# Neural-network predictions (not calculations)

Calculations on amorphous Si63Mg37 oxynitride with 12% N with ML-HSE06 hybrid DFT (remark: a learned potential made the glass) yield a predicted gap with tail states of 4.7 eV.